Estimates from a network trained on simulations for known or invented materials (not first-principles results)

When Ti<sub>5</sub>SnRh<sub>2</sub> (space group I4/mcm, no. 140) is calculated with ML-r2SCAN, the predicted energy gap is 0.0 eV.